At the ML-r2SCAN+rVV10 level, amorphous Ge49S29Te15Se7 (remark: a learned potential made the glass) shows a density of 4.41 g/cm³.